Estimated by a model fitted to DFT

| Formula | Space group | Case | Method | Binding energy (positive if they attract) (Se_O(+6) + Co_i(+2) → Se_O–Co_i(+8)) [eV] |
|---|---|---|---|---|
| monoclinic HfO2 | P21/c | Se substituting for O and an extra Co atom between lattice sites side by side | estimated HSE06 | -2.16 |